the interface between CoSn₂ and BP(110) was studied in ML-DFT (r2SCAN), where its areal energy density of the interface equals 1.49 J/m2.
Within ML-DFT (r2SCAN), amorphous Ga69Ti20Zr11 oxide (remark: a learned potential made the glass) is found to have a total dielectric constant (electronic + ionic) of 15.0.
a-Y₀.₅₅Ni₀.₂₉Zr₀.₁₃Al₀.₀₃ was studied in ML-DFT (r2SCAN) (remark: a learned potential made the glass), where its ΔE_form equals -0.13 eV per atom.
Within ML-r²SCAN+U, Pb3V2O9 (P21/m) is found to have a shear modulus of 23.5 GPa.
Within ML-r²SCAN+rVV10, ScIn₃Ga₄Cu₄O₁₆ (P4₃22) is found to have an incompressibility of 192 GPa.
Within ML-r²SCAN+U, Mg₁₄SnMnO₁₆ (Pmmm) is found to have a shear modulus of 104 GPa.
Within ML-r²SCAN+rVV10, the single-layer MoTe₂/AuAl₂(111) interface is found to have a rigid work of separation of 0.63 J/m2.
Within ML-DFT (r2SCAN), the (02-21) surface of Hf3Mg2N2 (R-3m) is found to have a vacuum work function of 3.49 eV.
melt-quenched amorphous As₀.₄S₀.₃₇Sb₀.₁₂Se₀.₁₁ was studied in ML-r²SCAN+D3 (remark: a learned potential made the glass), where its predicted bandgap without tail states equals 1.73 eV.
Al₆ZnCo₁₀Pt₆ (R3m) was studied in ML-DFT (r2SCAN), where its ω_p equals 4.54 eV.
Oᵢ diffusion in Ba₈BeZn₃Mo₄O₂₄ (Fm-3m) (path: the easiest) was studied in ML-r²SCAN+U on a learned potential's paths, where its E_m equals 0.93 eV.
BaCaMg₁₈Ag₄ (I4₁/amd) was studied in ML-DFT (r2SCAN), where its E_form equals -0.12 eV per atom.